| Crystal | Theory | Remark | Electron barrier from the first layer into the second [eV] |
|---|---|---|---|
| InP/In0.5625Ga0.4375As0.3125P0.6875 heterojunction, (001) orientation, at the in-plane lattice constant of MgS0.75Te0.25 | ML-HSE06 + SOC | this method failed a lab check | 0.05 |
| ZnSe/GaSb heterojunction, (001) orientation, at the in-plane lattice constant of ZnTe | ML-HSE06 + SOC | this method failed a lab check | 0.32 |
| Al0.6875Ga0.3125As0.5P0.5/AlAs0.8125P0.1875 heterojunction, (001) orientation, at the in-plane lattice constant of GaAs | ML-HSE06 + SOC | this method failed a lab check | -0.02 |
| GaAs0.9375P0.0625/AlAs heterojunction, (001) orientation, at the in-plane lattice constant of In0.125Ga0.875As | ML-HSE06 + SOC | this method failed a lab check | 0.14 |
| In0.125Al0.5625Ga0.3125As/Ge0.90625Sn0.09375 heterojunction, (001) orientation, at the in-plane lattice constant of Ge0.9Sn0.1 | ML-HSE06 + SOC | this method failed a lab check | -0.44 |
| In0.5Al0.5As/ZnTe heterojunction, (110) orientation, at the in-plane lattice constant of GaSb | ML-HSE06 + SOC | this method failed a lab check | 1.13 |
| Ge/Si0.78125Ge0.09375Sn0.125 heterojunction, (001) orientation, at the in-plane lattice constant of Si | ML-HSE06 + SOC | this method failed a lab check | -0.40 |
| InP/Ge on GaP(001) | ML-HSE06 + SOC | this method failed a lab check | 0.19 |